Cs₂Se₀.₀₈S₀.₉₂ / ML-estimated band gap energy / 2.93 eV
Moreover, La₄FeSb₁.₉₄Ni₀.₀₆S₁₀ has an ML-estimated band gap of 1.10 eV.
The ML-estimated band gap of Fe₂Ni₂Ge₄O₁₃, for what it's worth, is 2.60 electron volts.
Short answer: ML-estimated band gap of Ge₂Cd (space group P4₃2₁2) is 0.32 eV.